Values estimated by a neural network for possibly hypothetical materials.

Crystal	Theory	Remark	Result
P4/nmm AcOBr(001) on P-3m1 TiS2(0001)	ML-r²SCAN+rVV10 with HSE06 band edges	-	valence band offset ΔEv (positive if lower in TiS2) -1.3 eV
P-3m1 SnS2(0001) on Fd-3m Ge(111)	ML-r²SCAN+rVV10 with HSE06 band edges	-	valence band offset ΔEv (positive if lower in Ge) -1.6 eV
I41/amd YPO4(100) on Fd-3m Si(100)	ML-r²SCAN+rVV10 with HSE06 band edges	-	valence band offset ΔEv (positive if lower in Si) -4.6 eV
BaF2(111)/SiC2N4(110) junction	ML-r²SCAN+rVV10 with HSE06 band edges	-	valence band offset ΔEv (positive if lower in SiC2N4) -2.1 eV
Fm-3m Mg2Sn(111) on P41212 TeO2(110)	ML-r²SCAN+rVV10 with HSE06 band edges	-	valence band offset ΔEv (positive if lower in TeO2) 2.9 eV
BaTiF6(11-20)/Sb2S3(100) junction	ML-r²SCAN+rVV10 with HSE06 band edges	-	valence band offset ΔEv (positive if lower in Sb2S3) -4.8 eV
Rb2CaH4(001)/ZnGa2O4(110) junction	ML-r²SCAN+rVV10 with HSE06 band edges	-	valence band offset ΔEv (positive if lower in ZnGa2O4) 1.9 eV
Fm-3m Li2O(111) on P42/nmc ZrO2(100), fit 3	ML-r²SCAN+rVV10 with HSE06 band edges	-	valence band offset ΔEv (positive if lower in ZrO2) 0.4 eV
P-3m1 Hf2N2S(01-11) on R-3c GaF3(01-12)	ML-r²SCAN+rVV10 with HSE06 band edges	-	valence band offset ΔEv (positive if lower in GaF3) 5.9 eV
Cm InGa3N4(010) [wurtzite (11-20)] on Fd-3m Ge(110), fit 2	ML-r²SCAN+rVV10 with HSE06 band edges	-	valence band offset ΔEv (positive if lower in Ge) -1.8 eV
P21/m ZrSe3(001) on Fd-3m Si(100)	ML-r²SCAN+rVV10 with HSE06 band edges	-	valence band offset ΔEv (positive if lower in Si) -0.1 eV
Mg2Si(111)/BaTe(100) junction	ML-r²SCAN+rVV10 with HSE06 band edges	-	valence band offset ΔEv (positive if lower in BaTe) 1.5 eV
AlWO4(20-1)/Ba2ZrO4(001) junction	ML-r²SCAN+rVV10 with HSE06 band edges	-	valence band offset ΔEv (positive if lower in Ba2ZrO4) -1.3 eV
SiO2(001) (P41212)/CuInS2(101) junction	ML-r²SCAN+rVV10 with HSE06 band edges	-	valence band offset ΔEv (positive if lower in CuInS2) -3.5 eV
P63mc PbI2(0001) [4H polytype] on I-42d CuGaSe2(101)	ML-r²SCAN+rVV10 with HSE06 band edges	-	valence band offset ΔEv (positive if lower in CuGaSe2) -1.2 eV
Cu2MgSiS4(010)/cubic CdSe(110) junction	ML-r²SCAN+rVV10 with HSE06 band edges	-	valence band offset ΔEv (positive if lower in CdSe) 0.2 eV
R-3m RbYS2(0001) on Pna21 CdP2(100)	ML-r²SCAN+rVV10 with HSE06 band edges	-	valence band offset ΔEv (positive if lower in CdP2) 0.3 eV
I4/mmm Pr2O2Te(103) on F-43m AlSb(110)	ML-r²SCAN+rVV10 with HSE06 band edges	4f levels left out	valence band offset ΔEv (positive if lower in AlSb) -1.0 eV
Pb2OClF(010)/Cs2O(10-14) junction	ML-r²SCAN+rVV10 with HSE06 band edges	-	valence band offset ΔEv (positive if lower in Cs2O) -2.9 eV
P42/nmc HfO2(100) on I-42d CuGaS2(101), fit 2	ML-r²SCAN+rVV10 with HSE06 band edges	-	valence band offset ΔEv (positive if lower in CuGaS2) -2.9 eV
BiTaO4(010)/Cr2O3(01-12) junction, lattice match 2	ML-r²SCAN+rVV10 with HSE06 band edges	-	valence band offset ΔEv (positive if lower in Cr2O3) -0.6 eV
TeO2(101)/ZnAs2(100) junction	ML-r²SCAN+rVV10 with HSE06 band edges	-	valence band offset ΔEv (positive if lower in ZnAs2) -2.7 eV
BaO2(110)/Ge2As2Te5(0001) junction	ML-r²SCAN+rVV10 with HSE06 band edges	-	valence band offset ΔEv (positive if lower in Ge2As2Te5) -0.7 eV
P63/mmc WSe2(0001) on Fm-3m CsF(100)	ML-r²SCAN+rVV10 with HSE06 band edges	-	valence band offset ΔEv (positive if lower in CsF) 2.0 eV
ZnSe(110)/MgGeAs2(101) junction	ML-r²SCAN+rVV10 with HSE06 band edges	-	valence band offset ΔEv (positive if lower in MgGeAs2) -0.8 eV
ZnPdF6(01-12)/CdZnTe2(100) [zincblende (110)] junction	ML-r²SCAN+rVV10 with HSE06 band edges	-	valence band offset ΔEv (positive if lower in CdZnTe2) -3.5 eV
Ga7Te10(01-12)/Ba4As2O(101) junction	ML-r²SCAN+rVV10 with HSE06 band edges	-	valence band offset ΔEv (positive if lower in Ba4As2O) -0.5 eV
BAs(110)/CaS(100) junction	ML-r²SCAN+rVV10 with HSE06 band edges	-	valence band offset ΔEv (positive if lower in CaS) 0.9 eV
P-3m1 La2O3(0001) on I-42d SiO2(110), fit 2	ML-r²SCAN+rVV10 with HSE06 band edges	-	valence band offset ΔEv (positive if lower in SiO2) 2.3 eV
AgScSe2(0001)/TlInSe2(100) junction	ML-r²SCAN+rVV10 with HSE06 band edges	-	valence band offset ΔEv (positive if lower in TlInSe2) 1.1 eV
RbTmS2(0001)/BaS(100) junction	ML-r²SCAN+rVV10 with HSE06 band edges	4f levels left out	valence band offset ΔEv (positive if lower in BaS) 2.5 eV
K3OI(110)/LiAlGe(110) junction	ML-r²SCAN+rVV10 with HSE06 band edges	-	valence band offset ΔEv (positive if lower in LiAlGe) -0.8 eV